Predictions of a model fitted to DFT for materials that may not exist.

CaCuLaTe3 (space group Pnma) / ML-r2SCAN+rVV10 / mh: 0.77 m₀
Na3Te2W3S15 (space group P21) / ML-r2SCAN+rVV10 / mh: 5.9 m₀